Machine-learning estimates:

[ML-r²SCAN] CaNb2O6 (calcium niobium oxide) (#5), evaluated at temperature T = 300 K: κ_lat without phonon-isotope scattering = 3 W/(m K)
[ML-r²SCAN] Fe2MoO6 (iron molybdenum oxide) (#15), temperature: 300: isotropic average of the lattice thermal conductivity tensor at 300 K without isotopic disorder (phonon Boltzmann equation, r2SCAN meta-GGA) = 2.3 W/(m K)
[ML-r²SCAN] Rb3Ta2Tl3Se8 (rubidium tantalum thallium selenide) (#62): isotropic average of the lattice thermal conductivity tensor at 300 K without isotopic disorder (phonon Boltzmann equation, r2SCAN meta-GGA) = 0.24 W/(m K)
[ML-r²SCAN] Zn2OS (#92): isotropic average of the lattice thermal conductivity tensor at 300 K without isotopic disorder (phonon Boltzmann equation, r2SCAN meta-GGA) = 11 W/(m K)